Provenance: each value below was estimated by a machine-learned model emulating the named method, and none was calculated or measured. Some random noise has been added.

In ML-estimated r2SCAN, the interfacial segregation energy associated with one Ni atom in an interstitial position at the boundary between Ge(110) and a film of Mo3Ge (A15) (remark: an idealized interface) is -1.9 eV.
The ML-estimated r2SCAN prediction for the energy of segregation (dopant at the optimal interface site minus dopant in the semiconductor) of the Au/SiGe(001) heterointerface hosting Al on the Si sublattice (remark: an idealized interface) is about -0.8 eV.
In ML-estimated r2SCAN, the interface segregation energy (referenced to the dopant inside the semiconductor, negative if the best interface site attracts it) associated with the N_i defect in the interfacial region of V/Ge(001) (remark: an idealized interface) is -3.20 eV.
Using ML-estimated r2SCAN, we find that the interfacial dopant segregation energy for an extra Cr atom between lattice sites at the Ge(110) face beneath a layer of V3Ge (remark: an idealized interface) is about -3.7 eV.
We consider a single Co interstitial in the interfacial region of YGa6 (relaxed from COD 1523759)/SiGe(110) (remark: an idealized interface), for which the ML-estimated r2SCAN dopant segregation energy is -1.8 eV.
The entry for the NiAs2/Ge(001) interface with Bi occupying one Ge site (remark: an idealized interface) records the ML-estimated r2SCAN segregation energy (final minus initial energy as the dopant leaves the semiconductor interior for the best interface site) as about -1.4 eV.
